Machine-learning estimates, not calculations

Cmcm HfGe2(010) on F-43m TiPtSn(110) by estimated r2SCAN+rVV10 (remark: this method failed a lab check: work of separation) => work of separation per unit area 2.71 J/m²
Pd (001) on N-ended Ta₂N (−12−11) by estimated r2SCAN+rVV10 (remark: this method has passed no lab check, and failed one on pairs that react) => interface separation energy 3.99 J/m²